# Predictions of a model fitted to DFT for possibly hypothetical materials

With ML-r²SCAN+rVV10 with HSE06 band edges, we obtain for P213 CoSi(110) on P63/mmc Li3As(10-11) (remark: this method failed a lab check) an n-SBH of 0.27 eV.
Calculations on the tetragonal ZrS (001)/trigonal Pr2O3 (0001) interface with ML-r²SCAN+rVV10 with HSE06 band edges (remark: this method failed a lab check; 4f levels left out) yield an n-SBH of 1.35 eV.
With ML-r²SCAN+rVV10 with HSE06 band edges, we obtain for the tetragonal CuAu (101)/hexagonal Na3Sb (0001) interface (remark: this method failed a lab check) an n-SBH of 0.03 eV.
Calculations on Pm-3n Nb3Sn(110) on P-31m BaSb2O6(10-11) with ML-r²SCAN+rVV10 with HSE06 band edges (remark: this method failed a lab check) yield an n-SBH of 0.41 eV.
With ML-r²SCAN+rVV10 with HSE06 band edges, we obtain for Fm-3m Au(111) on P-4m2 InGaSb2(100) [zincblende (110)] (remark: this method failed a lab check) an n-SBH of -0.01 eV.
Calculations on P6/mmm SrPd5(10-10) on I4/mcm KInTe2(100) with ML-r²SCAN+rVV10 with HSE06 band edges (remark: this method failed a lab check) yield an n-SBH of 0.33 eV.
Calculations on the tetragonal Hf2Si (211)/β-YSF (10-10) interface with ML-r²SCAN+rVV10 with HSE06 band edges (remark: this method failed a lab check) yield an n-SBH of 0.51 eV.
Calculations on P-3m1 Zr5Te6(10-11) on P41212 SiO2(001) with ML-r²SCAN+rVV10 with HSE06 band edges (remark: this method failed a lab check) yield an n-SBH of 2.83 eV.
Calculations on the fcc Cu (111)/rock-salt CdO (100) interface, lattice match 2 with ML-r²SCAN+rVV10 with HSE06 band edges (remark: this method failed a lab check) yield an n-SBH of -0.84 eV.
Calculations on Pnma ZrGe(110) on Imma Zn2SnO4(100) [spinel (110)] with ML-r²SCAN+rVV10 with HSE06 band edges (remark: this method failed a lab check) yield an n-SBH of -0.03 eV.
With ML-r²SCAN+rVV10 with HSE06 band edges, we obtain for the hexagonal SrPd5 (11-21)/orthorhombic BaCO3 (101) interface (remark: this method failed a lab check) an n-SBH of 2.83 eV.
With ML-r²SCAN+rVV10 with HSE06 band edges, we obtain for the cubic TiN (100)/monoclinic Nb2O5 (001) interface (remark: this method failed a lab check) an n-SBH of 0.30 eV.
Calculations on the L12 Ni3Si (100)/rhombohedral CsICl2 (01-12) interface with ML-r²SCAN+rVV10 with HSE06 band edges (remark: this method failed a lab check) yield an n-SBH of 1.91 eV.
With ML-r²SCAN+rVV10 with HSE06 band edges, we obtain for the rutile RuO2 (100)/hexagonal Si3N4 (0001) interface (remark: this method failed a lab check) an n-SBH of 5.02 eV.
Calculations on the fcc Al (100)/wurtz-stannite Cu2ZnSiS4 (010) interface with ML-r²SCAN+rVV10 with HSE06 band edges (remark: this method failed a lab check) yield an n-SBH of 1.20 eV.
With ML-r²SCAN+rVV10 with HSE06 band edges, we obtain for the tetragonal Hf3Si2 (110)/hexagonal AlN (10-10) interface, lattice match 2 (remark: this method failed a lab check) an n-SBH of 2.34 eV.
Calculations on the fcc Ag (100)/cubic NaF (100) interface, lattice match 2 with ML-r²SCAN+rVV10 with HSE06 band edges (remark: this method failed a lab check) yield an n-SBH of 3.85 eV.
With ML-r²SCAN+rVV10 with HSE06 band edges, we obtain for the NaTl-type LiGa (110)/trigonal Se (10-10) interface (remark: this method failed a lab check) an n-SBH of 0.89 eV.
With ML-r²SCAN+rVV10 with HSE06 band edges, we obtain for the fcc Pt (111)/proustite Ag3AsS3 (11-20) interface (remark: this method failed a lab check) an n-SBH of 1.28 eV.
Calculations on Pm-3m TiIr3(100) on R-3c LaAlO3(11-20) with ML-r²SCAN+rVV10 with HSE06 band edges (remark: this method failed a lab check) yield an n-SBH of 1.49 eV.
Calculations on the orthorhombic CaAg (001)/orthorhombic Ca2SiO4 (010) interface, lattice match 2 with ML-r²SCAN+rVV10 with HSE06 band edges (remark: this method failed a lab check) yield an n-SBH of 1.19 eV.
Calculations on the orthorhombic Zr3AlN (001)/cubic Dy2O3 (110) interface with ML-r²SCAN+rVV10 with HSE06 band edges (remark: this method failed a lab check; 4f levels left out) yield an n-SBH of 1.09 eV.
With ML-r²SCAN+rVV10 with HSE06 band edges, we obtain for the cubic VN (100)/monoclinic ZrS3 (001) interface (remark: this method failed a lab check) an n-SBH of 0.12 eV.
Calculations on the orthorhombic IrSi (010)/orthorhombic SrSnO3 (010) interface with ML-r²SCAN+rVV10 with HSE06 band edges (remark: this method failed a lab check) yield an n-SBH of 0.37 eV.